Machine-learning estimates, not calculations

Crystal, Theory, Remark, Work of separation W_sep [J/m^2]
cubic HfMo2 (110)/cubic Dy2O3 (110), estimated r2SCAN+rVV10, this method failed a lab check: work of separation, 2.46
tetragonal BaSrTi2O6 (110) [perovskite (100)]/cubic MgS (100), estimated r2SCAN+rVV10, -, 0.92